Estimated by a model fitted to DFT

We ran ML-predicted r²SCAN+rVV10 on tetragonal K2MgH4(001)/tetragonal lead chlorofluoride (001) and found that its ideal work of separation is 0.3 J/m2.

We ran ML-predicted r²SCAN+rVV10 on orthorhombic lanthanum lutetium oxide (100)/orthorhombic calcium zirconate (100) and found that its ideal work of separation is 3 J/m2.

We ran ML-predicted r²SCAN+rVV10 on the palladium(001)–calcium hexaboride-structured lanthanum hexaboride (111) interface (remark: this method has passed no lab check, and failed one on pairs that react) and found that its ideal work of separation is 2.9 J/m2.

When trigonal Ti3O(10-10)/hexagonal ZrNi3(0001) is calculated with ML-predicted r²SCAN+rVV10, the ideal work of separation is 3.7 J/m2.